{"compound": "Cs6Sn8SbBr24(110) slab", "space_group": "C2/c", "method": "ML-DFT (r2SCAN)", "surface energy [J/m²]": 0.1}
{"compound": "Zr2Ni3Al(10-10) slab", "space_group": "P6_3/mmc", "method": "ML-DFT (r2SCAN)", "surface energy [J/m²]": 2.1}
{"compound": "TbRh3B(110) slab", "space_group": "Pm-3m", "method": "ML-DFT (r2SCAN)", "surface energy [J/m²]": 2.2}
{"compound": "Zr5Pb3Se(10-10) slab", "space_group": "P6_3/mcm", "method": "ML-DFT (r2SCAN)", "surface energy [J/m²]": 1.3}
{"compound": "TiRuRhIn(111) slab", "space_group": "F-43m", "method": "ML-DFT (r2SCAN)", "surface energy [J/m²]": 2.4}
{"compound": "Mn3Al2Au2Si(100) slab", "space_group": "P-4n2", "method": "ML-DFT (r2SCAN)", "surface energy [J/m²]": 1.2}
{"compound": "Cs6SeS5", "space_group": "P-62m", "system": "(11-21) surface", "method": "ML-r2SCAN+rVV10", "surface energy [J/m²]": 0.3}
{"compound": "Sc11Ag3Se16", "space_group": "Pca21", "system": "(001) surface", "method": "ML-r2SCAN+rVV10", "surface energy [J/m²]": 0.6}